Estimated by a model fitted to DFT

compound & system & method & energy released by the reaction S_N(+1) + Te_N(+1) → S_N–Te_N(+2) [eV] \\
\hline
wurtzite AlN & S_N substitutional defect adjacent to Te occupying one N site & estimated HSE06 & -0.4 \\